Estimated by a model fitted to DFT

[ML-predicted r2SCAN+rVV10] Pm-3m HoTl(100) on P6/mmm NbAu2(10-11): work of separation per unit area = 3.29 J/m^2
[ML-predicted r2SCAN+rVV10] tetragonal CdGeAs2 (110) with a cubic Fe (100) overlayer (remark: this method failed a lab check: work of separation): work of separation per unit area = 2.63 J/m^2